Surrogate-model predictions

Calculations on I-42m Ag2ZnSnS4(001) on I-4 ZnAl2Se4(100) with estimated r2SCAN+rVV10 yield a separation work of 0.4 J/m2.